# Values estimated by a neural network for possibly hypothetical materials (not calculations)

With an ML model of a dielectric-dependent hybrid with spin–orbit coupling, we obtain for a PbTixGe1−xO3 (x = 0.25)/CaSnxGe1−xO3 (x = 0.5) heterostructure (substrate: PbHf0.25Ti0.75O3(001)) (remark: this method failed a lab check) a hole barrier from the first layer into the second of 1.42 eV.
Calculations on the Sc impurity in Al at T = 800 K with ML-r²SCAN yield a free energy of segregation to grain boundaries of -0.36 eV.
Calculations on WN [P4/mmm] with ML-r²SCAN yield a shear modulus of 239 GPa.
With an ML model of a dielectric-dependent hybrid with spin–orbit coupling, we obtain for PbHfO3/Sr0.5Pb0.5HfO3 on KSbO3(001) (remark: this method failed a lab check) a hole barrier from the first layer into the second of 0.00 eV.
With ML-r²SCAN, we obtain for MoTi3C4 [P6/mmm] a shear modulus of 211 GPa.
Calculations on Cd2BaP2(21-30) [P63/mmc] with ML-r2SCAN+rVV10 yield a surface energy of 0.79 J/m2.
Calculations on Zr3O2 [P3121] with ML-r²SCAN yield a shear modulus of 98 GPa.
With ML-r2SCAN+D3, we obtain for melt-quenched amorphous Ga0.15Si0.22As0.25Se0.38 (remark: a learned potential made the glass) a formation energy of -0.26 eV/atom.
Calculations on the ErS/SiGe(110) metal-semiconductor junction with ML-r²SCAN yield an interface energy of 0.62 J/m².
With ML-r2SCAN with HSE06 band edges, we obtain for a Li interstitial (Li(i)) in ordered K0.5Li0.5BeAs [P-3m1] (remark: further charges may be stable) a transition level above valence band (+1/0) of 1.90 eV.
Calculations on TlK2AlO3 [C2/m] with ML-r²SCAN yield a formation energy of -2.00 eV/atom.
With ML-r²SCAN, we obtain for a pair of Al_Mg and Mg_Al antisite defects in AlGaMgS4 [P3m1] (charge: 0) an energy to exchange two nearby atoms of -0.23 eV.
Calculations on Bi2CdPt2Lu [I-42d] with ML-r2SCAN+rVV10 yield a plasma frequency of 2.93 eV.
Calculations on Mg2Zn(TaO4)2·2H2O(10-1) [P-1] with ML-r2SCAN+rVV10 yield a surface energy of 0.83 J/m2.
Calculations on amorphous Fe71B18Co6Zr5 with ML-r²SCAN (remark: a learned potential made the glass) yield a density of 7.40 g/cm³.
With ML-r2SCAN+U, we obtain for V2MnAg2MgO8(0001) [P-3] a surface energy of 0.59 J/m2.